Approximate values: calculated results with some random noise added.

For the In₀.₅Ga₀.₅As/InP(001) heterojunction, the barrier height for holes going from In₀.₅Ga₀.₅As to InP expected from approximate r²SCAN is about 0.43 eV.
The table lists the approximate r²SCAN (VASP, on a learned potential's structure, mesh ang: 32) E_seg per defect for a Σ7(123) grain boundary in Ir with Si in hole 1 as about -1.4 eV.
Next is N on a lattice site adjacent to Sb on a lattice site in diamond-cubic Ge, where approximate HSE puts the binding energy E_b (neutral defects, energy released on pairing) at about 0.65 eV.
Note on a substitutional B impurity (Ga or In site) at the In₀.₂₅Ga₀.₇₅As/GaAs(001) interface (0.78×10¹⁴ per cm²): dopant energy at the interface relative to that in bulk In₀.₂₅Ga₀.₇₅As with approximate r²SCAN is about 0.08 eV.
The approximate PBE0 number for the (0/+) donor level above the valence band of a C substitutional on Si adjacent to a Mg substitutional on Si in beta-Si₃N₄ (P6₃/m) (remark: the host may rearrange around C_Si–Mg_Si(+1)) is about 0.39 eV.
Next is an O substitutional on N adjacent to a Si substitutional on B in hexagonal BN, where approximate r²SCAN puts the binding energy E_b (O_N (q = +1) + Si_B (q = 0) -> (O_N–Si_B) (q = +1), energy released on pairing) at about 0.39 eV.
With approximate r²SCAN, the energy change on moving the impurity from bulk silicon to the interface for the F interstitial at the interface between GaP and the Si(001) substrate (0.84×10¹⁴ per cm²) is about -0.5 eV.
According to approximate r²SCAN+rVV10 with HSE06 band edges, the p-type SBH for a PrMg₂(111) [Fd3̄m]/Cu₂O(111) [Pn3̄m] Schottky contact (remark: this method failed a lab check: a barrier's change between two metals on one substrate; 4f levels left out) equals 1.63 eV.
According to approximate HSE, the metastable (4+/5+) transition level above the valence band for a C substitutional on O adjacent to a Si substitutional on Ga in beta-Ga₂O₃ (C2/m) (remark: C_O–Si_Ga(+5) may not be converged) equals 2.9 eV.
